Surrogate-model predictions

ML-predicted r2SCAN+rVV10 run on ScPt3(110)/NaInSe2(10-14) interface (remark: this method failed a lab check: work of separation) finished: work of separation = 1.9 J m-2
ML-predicted r2SCAN+rVV10 run on Cu3Au(111)–GeO2(101) (rutile type) interface (remark: this method failed a lab check: a work of adhesion's change between two substrates) finished: work of separation = 1.4 J m-2
ML-predicted r2SCAN+rVV10 run on TbHg(100)/SnS2(0001) interface (remark: this method failed a lab check: work of separation) finished: work of separation = 4.3 J m-2
ML-predicted r2SCAN+rVV10 run on F-43m BeSe(100) on Fm-3m MnS(100) finished: work of separation = 1 J m-2
ML-predicted r2SCAN+rVV10 run on AcH2(111)/TiB2(10-12) interface finished: work of separation = 1.9 J m-2
ML-predicted r2SCAN+rVV10 run on I41/amd NbBO4(110) on Pnma GeS(100) finished: work of separation = 0.3 J m-2
ML-predicted r2SCAN+rVV10 run on TaGe2(0001)/Li2CeP2(0001) interface (remark: this method failed a lab check: work of separation) finished: work of separation = 1.1 J m-2
ML-predicted r2SCAN+rVV10 run on BaNbO3(100)/BiOCl(001) interface (remark: this method failed a lab check: work of separation) finished: work of separation = 1.2 J m-2
ML-predicted r2SCAN+rVV10 run on HoTe(100)/SrZnF4(001) interface (remark: this method failed a lab check: work of separation) finished: work of separation = 1.1 J m-2
ML-predicted r2SCAN+rVV10 run on I4/m Nb5Te4(100) on Fm-3m SrTe(100) (remark: this method failed a lab check: work of separation) finished: work of separation = 0.2 J m-2
ML-predicted r2SCAN+rVV10 run on Zr5Al3C(0001)/Ag(111) interface finished: work of separation = 2.5 J m-2
ML-predicted r2SCAN+rVV10 run on AlInP2(112) [zincblende (110)]/InGaO3(0001) interface finished: work of separation = 1.8 J m-2
ML-predicted r2SCAN+rVV10 run on Ti(0001)–rhombohedral perovskite-type LaAlO3(11−20) interface (remark: this method failed a lab check: a work of adhesion's change between two substrates) finished: work of separation = 2.5 J m-2
ML-predicted r2SCAN+rVV10 run on Pbcn W2C(101) on I41md TaAs(101) finished: work of separation = 4.2 J m-2
ML-predicted r2SCAN+rVV10 run on PtGe2(010)/Ca(111) interface finished: work of separation = 2.2 J m-2
ML-predicted r2SCAN+rVV10 run on NiSb2(010)/GeF2(100) interface (remark: this method failed a lab check: work of separation) finished: work of separation = 0.5 J m-2
ML-predicted r2SCAN+rVV10 run on La(001) on BeAl2O4(100) (olivine structure) (remark: this method failed a lab check: a work of adhesion's change between two substrates) finished: work of separation = 2.1 J m-2
ML-predicted r2SCAN+rVV10 run on CrB4(101)/Zr5Ge3(10-10) interface finished: work of separation = 3.8 J m-2
ML-predicted r2SCAN+rVV10 run on Ce(111)–orthorhombic perovskite-type CaTiO3(001) interface (remark: this method failed a lab check: a work of adhesion's change between two substrates) finished: work of separation = 1.8 J m-2
ML-predicted r2SCAN+rVV10 run on Fe3Al(100)/Ca4P2O(001) interface (remark: this method failed a lab check: work of separation) finished: work of separation = 1.6 J m-2
ML-predicted r2SCAN+rVV10 run on V2AlC(0001)/VTc(100) interface finished: work of separation = 5.4 J m-2
ML-predicted r2SCAN+rVV10 run on NbB(010)/HfB2(10-11) interface finished: work of separation = 4.2 J m-2
ML-predicted r2SCAN+rVV10 run on R-3m PtTe(0001) on I4/m Nb4N5(001) finished: work of separation = 1 J m-2
ML-predicted r2SCAN+rVV10 run on Cr5B3(112)/LaCuO2(01-12) interface (remark: this method failed a lab check: work of separation) finished: work of separation = 2.6 J m-2
ML-predicted r2SCAN+rVV10 run on Fd-3m MgCu2(100) on Pna21 BeSiN2(010) (remark: this method failed a lab check: work of separation) finished: work of separation = 2.3 J m-2
ML-predicted r2SCAN+rVV10 run on TiB2(0001)/tetragonal GeO2(101) interface (remark: this method failed a lab check: work of separation) finished: work of separation = 5.6 J m-2
ML-predicted r2SCAN+rVV10 run on Pt(001)–wolframite-type MgWO4(−111) interface (remark: this method failed a lab check: a work of adhesion's change between two substrates) finished: work of separation = 0.9 J m-2
ML-predicted r2SCAN+rVV10 run on Ru(0001)/Li(110) interface finished: work of separation = 2.4 J m-2
ML-predicted r2SCAN+rVV10 run on Mo2C(101)/TaN(10-10) (P-62m) interface finished: work of separation = 4.9 J m-2
ML-predicted r2SCAN+rVV10 run on YbHg(100)/TiSe2(0001) interface finished: work of separation = 2.3 J m-2
ML-predicted r2SCAN+rVV10 run on Gd3BiO3(100)/BeTe(110) interface finished: work of separation = 1.1 J m-2
ML-predicted r2SCAN+rVV10 run on NiTe2(0001)/Nb3S4(10-10) interface finished: work of separation = 1.3 J m-2